Surrogate-model predictions

crystal & space group & system & functional & energy released by the reaction W_Ga(+2) + F_i(-1) → W_Ga–F_i(+1) [eV] \\
\hline
InGaZnO4 & P2/m & nearest-neighbor pair of a fluorine atom at an interstitial site and substitutional tungsten on the gallium sublattice, an ordered alloy & ML-predicted HSE06 & 1.02 \\